# Predictions of a model fitted to DFT for materials that may not exist

We ran ML-r²SCAN on Nb3P(10-14) surface (P63/mmc) and found that its surface energy is 2.18 J/m2.

We ran ML-r2SCAN+rVV10 on Bi2TeSe2(01-18) surface (R-3m) (from the bulk band edges) and found that its ionization energy is 5.28 eV.

We ran ML-r²SCAN on ordered Ti5Si1.5Sn0.5Ge2 (P212121) and found that its plasma frequency is 2.02 eV.

We ran ML-r²SCAN on a dilute Sc impurity in fcc Au and found that its heat of solution from its element is -2.52 eV.